{"formula": "Ir3Te8", "sg": "R-3", "case": "Ir and Te on each other's sites, charge: 0", "xc": "ML-r2SCAN", "formation energy of a close antisite pair [eV]": 4.06}
{"formula": "GaN(10-10) with a TaPd3 overlayer", "xc": "ML-r2SCAN with HSE06 band edges", "remark": "this method failed a lab check", "electron Schottky barrier [eV]": 0.83}